Predictions of a model fitted to DFT for known or invented materials:

KEuPSe4 (P21/m) / ML-r2SCAN+rVV10 shifted to the HSE06 gap / Δn (long-wavelength limit): 0.20
FeMoO3 (C2/c) / ML-r2SCAN+U shifted to the HSE06 gap / Δn (long-wavelength limit): 0.19
LaCuTeSe (P21/c, monoclinic) / ML-r2SCAN+rVV10 shifted to the HSE06 gap / Δn (long-wavelength limit): 0.18
KGeICl2 (P21/m, monoclinic) / ML-r2SCAN+rVV10 shifted to the HSE06 gap / Δn (long-wavelength limit): 0.4
NaCr2PaO8 (I-4m2) / ML-r2SCAN shifted to the HSE06 gap / Δn (long-wavelength limit): 0.11
Ba7La2ZrSb4As4 (P42/nmc, tetragonal) / ML-r2SCAN+rVV10 shifted to the HSE06 gap / Δn (long-wavelength limit): 0.12
C6H14LiNO3Zn (P-1, triclinic) / ML-r2SCAN+rVV10 shifted to the HSE06 gap / Δn (long-wavelength limit): 0.04
KPbCrCl6 (P312) / ML-r2SCAN+U+rVV10 shifted to the HSE06 gap / Δn (long-wavelength limit): 0.07
SrNdSbS4 (Pnma, orthorhombic) / ML-r2SCAN+rVV10 shifted to the HSE06 gap / Δn (long-wavelength limit): 0.16
H4C9ICl6O2F2 (P-1) / ML-r2SCAN+rVV10 shifted to the HSE06 gap / Δn (long-wavelength limit): 0.3
NiMgCl4 (P2/m, monoclinic) / ML-r2SCAN+U+rVV10 shifted to the HSE06 gap / Δn (long-wavelength limit): 0.05
NaInCl4 (P212121) / ML-r2SCAN+rVV10 shifted to the HSE06 gap / Δn (long-wavelength limit): 0.017
NaAg2F6 (C2/c) / ML-r2SCAN shifted to the HSE06 gap / Δn (long-wavelength limit): 0.8
MnInTiO3 (P21/m, monoclinic) / ML-r2SCAN shifted to the HSE06 gap / Δn (long-wavelength limit): 0.4
Rb2BiAcSe4 (P2/m, monoclinic) / ML-r2SCAN+rVV10 shifted to the HSE06 gap / Δn (long-wavelength limit): 0.19
SrPb3Se4 (I4/mmm, tetragonal) / ML-r2SCAN+rVV10 shifted to the HSE06 gap / Δn (long-wavelength limit): 0.15
FrK4GaO4 (Pbca, orthorhombic) / ML-r2SCAN shifted to the HSE06 gap / Δn (long-wavelength limit): 0.012
K2TlFeO4 (P2/m, monoclinic) / ML-r2SCAN+U shifted to the HSE06 gap / Δn (long-wavelength limit): 0.18
Sr4CoCuO8 (Cmmm, orthorhombic) / ML-r2SCAN+U shifted to the HSE06 gap / Δn (long-wavelength limit): 0.3
Ge2UCl8 (C2/m, monoclinic) / ML-r2SCAN+rVV10 shifted to the HSE06 gap / Δn (long-wavelength limit): 0.11
K3ScPu2S6 (C2/m, monoclinic) / ML-r2SCAN shifted to the HSE06 gap / Δn (long-wavelength limit): 0.23
TlCeP2S7 (P21/c, monoclinic) / ML-r2SCAN+rVV10 shifted to the HSE06 gap / Δn (long-wavelength limit): 0.06
Tl3Cu5O4 (P21/c, monoclinic) / ML-r2SCAN+U shifted to the HSE06 gap / Δn (long-wavelength limit): 0.09
K5Li5Zn5Se4O6 (P63mc, hexagonal) / ML-r2SCAN shifted to the HSE06 gap / Δn (long-wavelength limit): 0.04